A fitted model's guesses for known or invented materials:

formula; symmetry; system; method; remark; result
Sr6CdP2F8; P-4m2; at 300 K; ML-DFT (r2SCAN); -; k_L (no isotope scattering) 3.0 W/(m K)
Ni(100)/HfSe3(001) interface; -; -; ML-r2SCAN+rVV10 with HSE06 band edges; this method failed a lab check; Schottky barrier height for electrons 0.1 eV
monoclinic Al2HfS5; C2/c, no. 15; -; ML-DFT (r2SCAN); -; high-frequency dielectric constant 6.9
Fm-3m ScSe(100) on Pa-3 MgSe2(110); -; -; ML-r2SCAN+rVV10; this method failed a lab check; interface separation energy 1.3 J/m^2